Q: What does ML-r2SCAN give for Mg3InAlO6 (R3m)?
A: The Debye temperature of the mean phonon frequency is 777 K.

Q: What does ML-r2SCAN give for Mn2Al3Si3 (P2_1/c)?
A: The Debye temperature of the mean phonon frequency is 537 K.

Q: What does ML-r2SCAN+rVV10 give for AgIrTe2 (C2/m)?
A: The Debye temperature of the mean phonon frequency is 231 K.

Task: estimate the ML-r2SCAN result for C12H7NO3 (P-1).
Answer: Debye temperature of the mean phonon frequency 2033 K

Task: estimate the ML-r2SCAN result for GdLu3S6 (P2_1/m).
Answer: Debye temperature of the mean phonon frequency 356 K

Q: What does ML-r2SCAN give for Zr5ZnSb3 (P6_3/mcm)?
A: The Debye temperature of the mean phonon frequency is 295 K.

Q: What does ML-r2SCAN+rVV10 give for NaSrP (P-1)?
A: The Debye temperature of the mean phonon frequency is 302 K.

Q: What does ML-r2SCAN+rVV10 give for Li4Cr2TeSe7 (P-1)?
A: The Debye temperature of the mean phonon frequency is 339 K.

Task: estimate the ML-r2SCAN result for CaAl (Pmma).
Answer: Debye temperature of the mean phonon frequency 338 K

Q: What does ML-r2SCAN give for Ta2Ni3Te8 (Pbam)?
A: The Debye temperature of the mean phonon frequency is 269 K.

Task: estimate the ML-r2SCAN result for Na3MgZn2P3O12 (Imm2).
Answer: Debye temperature of the mean phonon frequency 842 K

Q: What does ML-r2SCAN give for Ca10V3O12(AsO4)3F2 (P-6)?
A: The Debye temperature of the mean phonon frequency is 697 K.